A fitted model's guesses for possibly hypothetical materials (not simulated directly).

Calculations on Cs₂H₂SiO₄ in P1̄ with ML-r²SCAN with spin–orbit coupling yield a CB spin splitting of 0.0 meV. Calculations on ordered AgAlTe₁.₅S₀.₅ in C2 with ML-r²SCAN with spin–orbit coupling yield a CB spin splitting of 0.3 meV. With ML-r²SCAN with spin–orbit coupling, we obtain for Sc4Zn3Cd3Se5S7 in P21/c a CB spin splitting of 0.0 meV. Calculations on Ge4H4CuN3O3 in Pnma with ML-r²SCAN with spin–orbit coupling yield a CB spin splitting of 0.0 meV. With ML-r²SCAN with spin–orbit coupling, we obtain for C₁₇H₁₇As₃O in P2₁ a CB spin splitting of 0.0 meV. Calculations on C12H26S6O8 in P-1 with ML-r²SCAN with spin–orbit coupling yield a CB spin splitting of 0.0 meV. Calculations on C₇H₇Cl₅Ru in P1̄ with ML-r²SCAN with spin–orbit coupling yield a CB spin splitting of 0.0 meV. With ML-r²SCAN with spin–orbit coupling, we obtain for Tl₄Sr₂Rb₃K₂Cl₁₃ in P6₃/mmc a CB spin splitting of 0.0 meV. With ML-r²SCAN with spin–orbit coupling, we obtain for Fr₆O₅PBr in F4̄3m a CB spin splitting of 0.0 meV. With ML-r²SCAN with spin–orbit coupling, we obtain for SnInBaH in P3m1 a CB spin splitting of 11.8 meV. With ML-r²SCAN with spin–orbit coupling, we obtain for ScAc₃B₂SeO₈ in P6₃mc a CB spin splitting of 0.1 meV. Calculations on ordered Mg₄AsSe₂Br₀.₅Cl₀.₅ in P1 with ML-r²SCAN with spin–orbit coupling yield a CB spin splitting of 0.0 meV. Calculations on BaGe2 in Pnma with ML-r²SCAN with spin–orbit coupling yield a CB spin splitting of 0.0 meV. With ML-r²SCAN with spin–orbit coupling, we obtain for C₂H₅N₃NaO₄AsS in P1̄ a CB spin splitting of 0.0 meV. Calculations on ordered NaUSe₅.₂₅S₀.₇₅ in P2₁/c with ML-r²SCAN with spin–orbit coupling yield a CB spin splitting of 0.0 meV. Calculations on Rb3Ir6SBr17 in C2/c with ML-r²SCAN with spin–orbit coupling yield a CB spin splitting of 0.0 meV. With ML-r²SCAN with spin–orbit coupling, we obtain for SnTiCs₂P₂O₈ in Cm a CB spin splitting of 0.2 meV. Calculations on Na₄K₂CsBr₅F₆ in R32 with ML-r²SCAN with spin–orbit coupling yield a CB spin splitting of 0.0 meV. With ML-r²SCAN with spin–orbit coupling, we obtain for In₂Ca₅O₆ in Pbam a CB spin splitting of 0.0 meV. With ML-r²SCAN with spin–orbit coupling, we obtain for ScSnSbO6 in P-31c a CB spin splitting of 0.0 meV. Calculations on HfAu₂In₂S₄ in C2/m with ML-r²SCAN with spin–orbit coupling yield a CB spin splitting of 0.0 meV. Calculations on Li2BeGeSSe3 in C2 with ML-r²SCAN with spin–orbit coupling yield a CB spin splitting of 0.1 meV. With ML-r²SCAN with spin–orbit coupling, we obtain for PbSn5Br12 in P-4c2 a CB spin splitting of 4.2 meV. With ML-r²SCAN with spin–orbit coupling, we obtain for Ba₃SeO₂ in Immm a CB spin splitting of 0.0 meV. With ML-r²SCAN with spin–orbit coupling, we obtain for BaCd(TiO3)2 in P21/c a CB spin splitting of 0.0 meV. With ML-r²SCAN with spin–orbit coupling, we obtain for C12H8ClCuN2 in P-1 a CB spin splitting of 0.0 meV. Calculations on Pb3O2(OH)Br in Pmc21 with ML-r²SCAN with spin–orbit coupling yield a CB spin splitting of 11.7 meV. Calculations on Se₂H₆MgO₆ in Pbca with ML-r²SCAN with spin–orbit coupling yield a CB spin splitting of 0.0 meV. Calculations on Ag₂UK₂AsS₇ in I4̄2m with ML-r²SCAN with spin–orbit coupling yield a CB spin splitting of 6.3 meV. Calculations on AlSrKCl₆ in P3̄1c with ML-r²SCAN with spin–orbit coupling yield a CB spin splitting of 0.0 meV. Calculations on ordered Si₆GeH₁₀O in P2₁/c with ML-r²SCAN with spin–orbit coupling yield a CB spin splitting of 0.0 meV. With ML-r²SCAN with spin–orbit coupling, we obtain for Tl2Ta2O3F6 in P212121 a CB spin splitting of 29.5 meV.